# Learned estimates of DFT results (not first-principles results)

Compound & Symmetry & Functional & Direct absorption edge (α = 10 μm⁻¹) [eV] \\
\hline
Mg2Ga2Co10Ni4O29 & P1 & ML-r2SCAN+U+rVV10 shifted to the HSE06 gap & 2.49 \\
CuSiF6 & P-1 & ML-r2SCAN shifted to the HSE06 gap & 6.72 \\
In2Cs3F9 & #167 & ML-r2SCAN+rVV10 shifted to the HSE06 gap & 8.07 \\
RuCaF6 & #163 & ML-r2SCAN shifted to the HSE06 gap & 5.30 \\
Fr8H5F3 & #65 & ML-r2SCAN+rVV10 shifted to the HSE06 gap & 4.05 \\
C38H22Br2N2O6Zn & #2 & ML-r2SCAN+rVV10 shifted to the HSE06 gap & 2.96 \\
SrCaZnSbP & Cmc21 & ML-r2SCAN+rVV10 shifted to the HSE06 gap & 2.35 \\
La2Na3Cl9 & #164 & ML-r2SCAN shifted to the HSE06 gap with spin–orbit coupling & 6.27 \\
TiCaCl6 & #148 & ML-r2SCAN+rVV10 shifted to the HSE06 gap & 3.52 \\
LiRb2F3 & #71 & ML-r2SCAN shifted to the HSE06 gap & 9.27 \\
TiMn2O4 & #227 & ML-r2SCAN+U shifted to the HSE06 gap & 3.98 \\
C12H14N2O6P2Mn & P-1 & ML-r2SCAN+rVV10 shifted to the HSE06 gap & 4.84 \\
K3B12H12I & #166 & ML-r2SCAN shifted to the HSE06 gap & 6.64 \\
Rb2Tl2Se3 & C2/m & ML-r2SCAN+rVV10 shifted to the HSE06 gap & 1.46 \\
Li4MoCl6Mg & F-43m & ML-r2SCAN+U+rVV10 shifted to the HSE06 gap & 4.73 \\
InMg2Rb2Cl7 & #139 & ML-r2SCAN+rVV10 shifted to the HSE06 gap & 5.28 \\